Q: What does ML-r2SCAN give for AgAlTeSe (No. 24)?
A: The formation energy is -0.6 eV/atom.

Q: What does an ML model of the study of adsorption in HSE06+D4 (starting from r2SCAN's structures) give for the (001) surface of Ni5SbS2 (I4/mmm)?
A: The adsorption energy of N by HSE06+D4 is 2.3 eV.